These calculated values have been blurred a little, so none is exact

4H-SiC, Be replacing a Si atom paired with substitutional Ga on the Si sublattice by approximate HSE06 → transition level above valence band (-1/-2) 1.09 eV